Surrogate-model predictions for known or invented materials (not calculations).

ML-HSE06 on a learned potential's paths gives Cd vacancy diffusion in ordered Cs0.5K0.5LiCdS2 (space group Ima2, #46) (ion charge: 2, path: the easiest) a migration energy of 0.88 eV.
ML-r2SCAN meta-GGA predicts that Cs4InSn2Bi (space group C2/c) has an estimated band-gap energy of 0.87 eV.
ML-r2SCAN meta-GGA predicts that GaCo2Ge2Pd14Rh (space group P2, #3) has an estimated band-gap energy of 0.00 eV.
ML-r2SCAN+rVV10 predicts that KLaCuTe4 (space group P4/nmm, #129) has an unscreened plasma frequency of 4.79 eV.
ML-HSE06 hybrid DFT predicts that ordered Cs0.5Rb0.5Al3GeSb2 (space group Pm, #6) has an estimated band-gap energy of 0.62 eV.
ML-r2SCAN+rVV10 predicts that Fm-3m Al (100) deposited on Fm-3m TiN (100) (remark: this method failed a lab check) has a work of separation of 1.25 J/m2.
ML-r2SCAN meta-GGA predicts that Mg2ZnO3 (space group Cc) has an effective hole mass of 2.87 m0.
ML-r2SCAN meta-GGA gives a (001) slab of ordered Sb2Te1.5Se1.5 (space group Cm, #8) a γ_surf of 0.09 J/m2.
ML-r2SCAN with HSE06 band edges predicts that S on O's site in Y3TaO7 (space group C2221) (in the growth that favours it most) (remark: further charges may be stable) has a formation energy with the Fermi level at midgap of 1.30 eV.
ML-r2SCAN meta-GGA gives amorphous SiO2/HfO2 with a mixed-oxide dipole layer (75% Dy, 25% Y) (remark: a learned potential made the glass; this method failed a lab check; the HfO2 is largely crystalline) a Vt shift of -0.388 V.
ML-HSE06 hybrid DFT predicts that the (010) surface of AlSb2 (space group Cm) (from the bulk band edges) has a VBM depth below vacuum of 4.86 eV.
ML-r2SCAN meta-GGA gives AcGd3Al6AsO17 (space group C2, #5) an estimated band-gap energy of 1.10 eV.